P63/mmc Hf2S(0001) on R-3m KPrS2(10-14) by ML-r2SCAN+rVV10 with HSE06 band edges (remark: this method failed a lab check; 4f levels left out) => n-type barrier height 0.2 eV